Machine-learning estimates, not calculations

baddeleyite (zirconia), nearest-neighbor W_Zr–Cd_Zr pair by estimated HSE06 (remark: shallow levels aren't counted) -> (2−/1−) level relative to the valence band maximum 3.97 eV
monoclinic hafnium oxide (P2_1/c), nearest-neighbor Ni_i–In_Hf pair by ML-predicted HSE06 (remark: shallow levels aren't counted) -> (0/1+) level relative to the valence band maximum 2.51 eV
magnesium oxide, nearest-neighbor H_i–Fe_i pair by ML-estimated HSE06 (remark: shallow levels aren't counted) -> (3+/4+) level relative to the valence band maximum 0.81 eV
rutile tin dioxide (P4_2/mnm), nearest-neighbor Mg_Sn–Al_Sn pair by ML-HSE06 (remark: shallow levels aren't counted) -> (1−/0) level relative to the valence band maximum 1.04 eV
cubic boron nitride, nearest-neighbor O_i–Cl_N pair by ML-HSE06 (remark: shallow levels aren't counted) -> (1−/0) level relative to the valence band maximum 5.78 eV
hafnon (hafnium silicate), nearest-neighbor Ge_Si–Fe_Si pair by ML-estimated HSE06 (remark: shallow levels aren't counted) -> (1+/2+) level relative to the valence band maximum 0.53 eV
silicon, defect pair of the vanadium interstitial and the Mn interstitial by ML-estimated HSE06 (remark: shallow levels aren't counted) -> (1+/2+) level relative to the valence band maximum 0.49 eV
theta-alumina, nearest-neighbor Co_i–Hf_Al pair by estimated HSE06 (remark: shallow levels aren't counted) -> (1+/2+) level relative to the valence band maximum 4.47 eV